Q: What does ML-r²SCAN+rVV10 with HSE06 band edges give for Ge(100)/HfS₂(0001)?
A: The band offset VBM(Ge) − VBM(HfS₂) is 1.51 eV.

Q: What does ML-r²SCAN+rVV10 with HSE06 band edges give for Si₃Ge(112) [diamond structure (110)]/BaSnO₃(100)?
A: The band offset VBM(Si₃Ge) − VBM(BaSnO₃) is 2.75 eV.

Task: estimate the ML-r²SCAN+rVV10 with HSE06 band edges result for K₃AuO(110)/cubic GeTe(110).
Answer: band offset VBM(K₃AuO) − VBM(GeTe) -0.30 eV

Task: estimate the ML-r²SCAN+rVV10 with HSE06 band edges result for Pnma MoO3(100) on Amm2 KNbO3(010).
Answer: band offset VBM(MoO₃) − VBM(KNbO₃) -1.85 eV

Task: estimate the ML-r²SCAN+rVV10 with HSE06 band edges result for SmSI(0001)/WSe₂(0001) (remark: 4f levels left out).
Answer: band offset VBM(SmSI) − VBM(WSe₂) -1.58 eV

Q: What does ML-r²SCAN+rVV10 with HSE06 band edges give for Bi₂Se₃(0001)/Rb₂Se(110)?
A: The band offset VBM(Bi₂Se₃) − VBM(Rb₂Se) is -0.53 eV.

Q: What does ML-r²SCAN+rVV10 with HSE06 band edges give for InF₃(101̄4)/Sr₄As₂O(001)?
A: The band offset VBM(InF₃) − VBM(Sr₄As₂O) is -5.80 eV.

Task: estimate the ML-r²SCAN+rVV10 with HSE06 band edges result for P-3m1 ZrS2(0001) on Fm-3m CaS(100).
Answer: band offset VBM(ZrS₂) − VBM(CaS) -0.95 eV

Q: What does ML-r²SCAN+rVV10 with HSE06 band edges give for hexagonal MoS₂(0001)/Cu₂O(111)?
A: The band offset VBM(MoS₂) − VBM(Cu₂O) is -0.15 eV.

Task: estimate the ML-r²SCAN+rVV10 with HSE06 band edges result for CaS(100)/CaZn₂As₂(0001).
Answer: band offset VBM(CaS) − VBM(CaZn₂As₂) -2.05 eV

Q: What does ML-r²SCAN+rVV10 with HSE06 band edges give for Li₂Te(110)/GaF₃(011̄2)?
A: The band offset VBM(Li₂Te) − VBM(GaF₃) is 5.97 eV.

Task: estimate the ML-r²SCAN+rVV10 with HSE06 band edges result for TiS₃(101̄)/ZnSe(110).
Answer: band offset VBM(TiS₃) − VBM(ZnSe) 0.41 eV

Q: What does ML-r²SCAN+rVV10 with HSE06 band edges give for SrF₂(110)/Si(100)?
A: The band offset VBM(SrF₂) − VBM(Si) is -5.87 eV.

Q: What does ML-r²SCAN+rVV10 with HSE06 band edges give for HoN(100)/Y₂GeO₅(201̄) (remark: 4f levels left out)?
A: The band offset VBM(HoN) − VBM(Y₂GeO₅) is 3.41 eV.

Q: What does ML-r²SCAN+rVV10 with HSE06 band edges give for ZnF₂(100)/Sr₂TiO₄(001)?
A: The band offset VBM(ZnF₂) − VBM(Sr₂TiO₄) is -3.52 eV.

Q: What does ML-r²SCAN+rVV10 with HSE06 band edges give for cubic ZnS(110)/cubic ZrO₂(110)?
A: The band offset VBM(ZnS) − VBM(ZrO₂) is 1.76 eV.

Task: estimate the ML-r²SCAN+rVV10 with HSE06 band edges result for Pnma YAlO3(100) on C2/c Bi2Ti4O11(201).
Answer: band offset VBM(YAlO₃) − VBM(Bi₂Ti₄O₁₁) -0.52 eV

Q: What does ML-r²SCAN+rVV10 with HSE06 band edges give for NaBr(100)/In₂O₃(100)?
A: The band offset VBM(NaBr) − VBM(In₂O₃) is 0.22 eV.

Task: estimate the ML-r²SCAN+rVV10 with HSE06 band edges result for R-3m Sb2Te3(0001) on C2/c LuNbO4(010).
Answer: band offset VBM(Sb₂Te₃) − VBM(LuNbO₄) 3.61 eV

Q: What does ML-r²SCAN+rVV10 with HSE06 band edges give for DyCl₃(010)/InGaAs₂(100) [zincblende (110)] (remark: 4f levels left out)?
A: The band offset VBM(DyCl₃) − VBM(InGaAs₂) is -3.52 eV.

Task: estimate the ML-r²SCAN+rVV10 with HSE06 band edges result for Sr₃SiO(010)/TlF(100).
Answer: band offset VBM(Sr₃SiO) − VBM(TlF) 3.48 eV

Q: What does ML-r²SCAN+rVV10 with HSE06 band edges give for ScAlN₂(110) [wurtzite (10-10)]/AgGaTe₂(101)?
A: The band offset VBM(ScAlN₂) − VBM(AgGaTe₂) is -1.38 eV.

Q: What does ML-r²SCAN+rVV10 with HSE06 band edges give for P42/mnm MgTa2O6(101) on Pm-3m BaSnO3(110)?
A: The band offset VBM(MgTa₂O₆) − VBM(BaSnO₃) is 0.19 eV.

Q: What does ML-r²SCAN+rVV10 with HSE06 band edges give for GaAs(100)/Si(110), fit 2?
A: The band offset VBM(GaAs) − VBM(Si) is 0.06 eV.